Estimated by a model fitted to DFT

Q: What does surrogate r2SCAN+rVV10 give for a film of LaNi2(110) (Fd-3m) on Cu(100) (Fm-3m)?
A: The ideal work of separation is 3.17 J m-2.

Task: estimate the surrogate r2SCAN+rVV10 result for P-3m1 Sb2Te(0001) on I4/m Hf5Te4(110).
Answer: ideal work of separation 0.57 J m-2

Q: What does surrogate r2SCAN+rVV10 give for a film of Pd2B(101) (Pnnm) on Mo2N(101) (I4_1/amd)?
A: The ideal work of separation is 4.19 J m-2.

Q: What does surrogate r2SCAN+rVV10 give for a film of MgPdF6(0001) (R-3) on RuGa2(010) (Fddd)?
A: The ideal work of separation is 3.66 J m-2.